Estimates from a network trained on simulations for materials that may not exist (not first-principles results):

Pt3W on amorphous ZrO2 was studied in ML-r²SCAN (remark: a learned potential made the glass; this method failed a lab check), where its effective work function equals 4.72 eV. Within ML-r2SCAN+rVV10 with HSE06 band edges, a CuZn(110)/quartz-type SiO2(0001) stack is found to have an electron barrier of 2.69 eV. Ba4Sn2Zn4B14O31 (P1) was studied in ML-HSE, where its predicted band gap equals 4.58 eV. Hf6Mo2Re6W3Zn (R-3m, rhombohedral) was studied in ML-r²SCAN, where its bulk modulus equals 239 GPa. Within ML-r2SCAN+U and HSE06, BaIrMnO6 (P312, trigonal) is found to have a static dielectric constant of 15.5. Within ML-r²SCAN, hydrogen in aluminum at 450 K is found to have a free energy of segregation to grain boundaries of -0.21 eV. Within ML-r²SCAN, ordered Ba0.5Sr0.5La2Se4 (P222, orthorhombic) is found to have a mean electron effective mass of 0.61 electron masses. a-SiBMgON (27.6 at.% Si, 5.7 at.% B, 5 at.% Mg, 47.5 at.% O and 14.2 at.% N) was studied in ML-r²SCAN (remark: a learned potential made the glass), where its static dielectric constant equals 5.41. Within ML-GGA-PBEsol, CuIn2Mg (I4/mmm, tetragonal) is found to have a bulk modulus of 62 GPa. Zr5Si3(10-10)/Zr3GeO8(001) was studied in ML-r2SCAN+rVV10 with HSE06 band edges (remark: this method failed a lab check), where its electron barrier equals 1.26 eV. Within ML-r²SCAN, the Bi2ClHoSe4 (001) surface (P4/mmm, tetragonal) (from the bulk band edges) (remark: 4f levels left out) is found to have an ionization potential of 6.20 eV. a-Te-Hf-Zr-O (cation ratio Te:Hf:Zr = 52:45:3) was studied in ML-r2SCAN+rVV10 (remark: a learned potential made the glass), where its formation energy equals -2.32 eV/atom. Within ML-r²SCAN, CGeNaO4 (P42/mnm, tetragonal) is found to have a mean electron effective mass of 1.42 electron masses. the AlGaN2(10-10)–ErAs interface was studied in ML-r2SCAN with HSE06 band edges (remark: this method failed a lab check; 4f levels left out), where its electron barrier equals 1.89 eV. Within ML-r2SCAN+rVV10, the Cd3K2Te4 (010) surface (C2/c, monoclinic) is found to have an ionization potential of 4.80 eV. Within ML-r2SCAN with HSE06's shift, a-Sn–Si–W–O (16.6 at.% Sn, 8.4 at.% Si, 6.2 at.% W and 68.8 at.% O) (remark: a learned potential made the glass; this method failed a lab check) is found to have a predicted Tauc gap of 3.80 eV. Within ML-r2SCAN+rVV10 with HSE06 band edges, the α-In2Se3 monolayer (tetrahedral In down)/Ag(110) interface (remark: this method failed a lab check) is found to have an electron barrier of 0.11 eV. The (001) surface of NbPdGe (Pnma) was studied in ML-r²SCAN, where its surface energy equals 2.00 J/m². the Nd2O6PtZn (10-2) surface (P21/c, monoclinic) was studied in ML-r²SCAN, where its surface energy equals 1.61 J/m². Within ML-HSE06+SOC, an AlxGa1−xSb (x = 0.125)/AlSb heterostructure grown on AlAs0.25Sb0.75(001) (remark: this method failed a lab check) is found to have an electron barrier from the first layer into the second of 0.19 eV. Within ML-r2SCAN+rVV10 with HSE06 band edges, CsPbCl3(100) grown on orthorhombic CsPbBr3(010) is found to have a valence offset (film less substrate) of 0.29 eV. the K8LiTe (001) surface (P4/nmm, tetragonal) was studied in ML-r2SCAN+rVV10, where its work function equals 2.36 eV. O4Sn3 (P21/c, monoclinic) was studied in ML-r²SCAN, where its predicted band gap equals 1.99 eV. Within an ML model of the study of a defect (r2SCAN, against HSE06's band edges), interstitial H in SiC (F-43m) (remark: further charges may be stable) is found to have a defect's formation energy in mid-gap, under the growth that favours it of 2.38 eV.